Machine-learning estimates, not calculations

Formula	Symmetry	System	Method	Result
monoclinic HfO2	P21/c	first-neighbour pair formed by Fe on the Hf sublattice and one La atom in place of a host Hf atom	ML-predicted HSE06	pair binding energy at total charge 0 0.84 eV
beta-Ga2O3	-	1NN complex of one Y atom in place of a host Ga atom with the Fe-on-Ga substitution	ML-HSE06	binding energy (positive if they attract) (Fermi level at mid-gap) 0.06 eV
wurtzite GaN	-	one Y atom in place of a host Ga atom and the V_Ga defect side by side	ML-predicted HSE06	binding energy of the 0 complex 0.57 eV